ML estimates for real and hypothetical materials

With ML-DFT-HSE06, we obtain for DyClF₂ (P2₁/m, no. 11) a clamped-ion dielectric permittivity ε(∞) of 2.98. Calculations on LiPrTi2O6 (Pmc21) with ML-DFT-r2SCAN yield a clamped-ion dielectric permittivity ε(∞) of 5.23. With ML-HSE06, on the structure from r2SCAN+U, we obtain for W₂SrNa₂O₈ (P1̄, no. 2) a clamped-ion dielectric permittivity ε(∞) of 2.89. Calculations on Cd₃MgAg₆Sb₂O₁₂ (P2, no. 3) with ML-DFT-r2SCAN yield a r2SCAN electronic dielectric constant of 5.29. With ML-r2SCAN and HSE06, we obtain for Gd₂Ge₂O₇ (gadolinium pyrogermanate) (C2/m, no. 12) a clamped-ion dielectric permittivity ε(∞) of 3.23. Calculations on Co₄Mn₈Ca₃O₁₅ (Cm, no. 8) with ML-DFT-HSE06 yield a clamped-ion dielectric permittivity ε(∞) of 4.67. Calculations on Ba5Ag2F12 (C2/m) with ML-DFT-r2SCAN yield a clamped-ion dielectric permittivity ε(∞) of 2.41. Calculations on LuTmBa₂F₁₀ (P4₂mc, no. 105) with ML-DFT-HSE06 yield a clamped-ion dielectric permittivity ε(∞) of 2.36. With ML-r2SCAN+U and HSE06, we obtain for KSbO(PO4) (P212121) a clamped-ion dielectric permittivity ε(∞) of 2.91. Calculations on Y₂MoO₇ (P1̄, no. 2) with ML-DFT-r2SCAN yield a clamped-ion dielectric permittivity ε(∞) of 3.97. With ML-r2SCAN+U and HSE06, we obtain for SnGaF₅·2H₂O (Imma, no. 74) a clamped-ion dielectric permittivity ε(∞) of 2.42. Calculations on Mg₂BiTlI₆ (R3, no. 146) with ML-DFT-HSE06 yield a clamped-ion dielectric permittivity ε(∞) of 5.26. Calculations on Ba2Ta2S2O13 (P1) with ML-DFT-HSE06 yield a clamped-ion dielectric permittivity ε(∞) of 2.98. Calculations on SnFeLaSrO₆ (Pc, no. 7) with ML-HSE06, on the structure from r2SCAN+U yield a clamped-ion dielectric permittivity ε(∞) of 4.46. Calculations on ZrLi₄S₄ (C2/m, no. 12) with ML-DFT-r2SCAN yield a r2SCAN electronic dielectric constant of 5.38. With ML-DFT-r2SCAN, we obtain for GaAsO₄ (gallium arsenate) (I4̄, no. 82) a r2SCAN electronic dielectric constant of 2.57. Calculations on Y₂Te₂Se (Imm2, no. 44) with ML-DFT-r2SCAN yield a r2SCAN electronic dielectric constant of 7.66. Calculations on MgP₂N₄ (R3̄, no. 148) with ML-DFT-r2SCAN yield a r2SCAN electronic dielectric constant of 3.95. With ML-r2SCAN and r2SCAN+rVV10, we obtain for GaCuCoNb (F4̄3m, no. 216) a clamped-ion dielectric permittivity ε(∞) of 28.0. Calculations on Ba₃SeO₆ (R3̄, no. 148) with ML-r2SCAN+U and HSE06 yield a clamped-ion dielectric permittivity ε(∞) of 3.57. With ML-DFT-HSE06, we obtain for CrMgSi₂O₆ (Pbca, no. 61) a clamped-ion dielectric permittivity ε(∞) of 2.90. Calculations on CoV2O6 (C2/c) with ML-HSE06, on the structure from r2SCAN+U yield a high-frequency dielectric constant (HSE06) of 4.10. Calculations on YZnScSe4 (Imma) with ML-r2SCAN and r2SCAN+rVV10 yield a clamped-ion dielectric permittivity ε(∞) of 7.39. Calculations on CuSbS₂ (copper antimony disulfide) (Cc, no. 9) with ML-DFT-r2SCAN yield a r2SCAN electronic dielectric constant of 11.9.